# Properties predicted by machine learning (not simulated directly)

ML-r²SCAN+rVV10 run on C₉H₁₃ClN₂S₂ [P-1] finished: modulus of hydrostatic compression = 12 GPa
ML-r²SCAN+rVV10 run on La₅Al₄ [Cmce] finished: modulus of hydrostatic compression = 45 GPa
ML-DFT-r2SCAN run on Na4Al3Si3O12 [P-43n] finished: modulus of hydrostatic compression = 49 GPa
ML-DFT-r2SCAN run on Na₄RuGe [P4/nmm] finished: modulus of hydrostatic compression = 15 GPa